compound, symmetry, method, reflectance (633 nm) [%]
AuMo₂Sc₆, "P3̄m1, No. 164", ML-r2SCAN, 55
Ni₂Ta₃Po₃Te₂Se₁₀, "P4mm, No. 99", ML-r2SCAN, 41
Ir₄HfLa₂Si₃, "P4̄m2, No. 115", ML-r2SCAN, 42
AlZn₅Rh₆, "Cmmm, No. 65", ML-r2SCAN, 46